Output of a DFT surrogate

[ML-HSE06] VTlF4 [P21/c]: estimated E_gap = 3.49 eV
[ML-r²SCAN+rVV10] Y6NiTe2 [P-62m] (remark: without LO-TO splitting): highest phonon wavenumber at q = 0 (without LO–TO splitting) = 184 cm^-1
[ML-r2SCAN] film of crystalline TaTi on amorphous SiO2 (remark: a learned potential made the glass): W_sep (unrelaxed) = 3.16 J/m2
[ML-r²SCAN+rVV10] amorphous Zn69Si18Sn13 oxide (remark: a learned potential made the glass): ρ = 5.10 g/cc
[ML-r2SCAN] K2Cd(TeO3)2 [R-3m]: electron effective mass = 1.58 m_e
[ML-r2SCAN] LiGaMo2O8(010) [P-1]: surface energy γ = 0.30 J/m2
[ML-r2SCAN] Sc6WN8 [R3m]: estimated E_gap = 0.73 eV
[ML-r2SCAN] CdGeP2(110) [I-42d], from the bulk band edges: ionization potential = 5.35 eV
[ML-r²SCAN+rVV10 with HSE06 band edges] monolayer GaSe on ZrTe2 (remark: this method failed a lab check): Schottky barrier Φn = 1.62 eV
[ML-HSE06] SrPuF7 [P21/m]: high-frequency dielectric constant = 2.56
[ML-r²SCAN+rVV10] BL PdSe (remark: this method failed a lab check): interfacial work of separation = 0.573 J/m2
[ML-r2SCAN] Co2Ni3Se2S4 [C2/m], Ni/Se site exchange, charge: 0: formation energy of a close antisite pair = 2.66 eV